Task: estimate the ML-r²SCAN result for rhombohedral Na₄Sb₃NpS₈ (R3̄m).
Answer: splitting between the top valence band and the next same-spin band 0.018 eV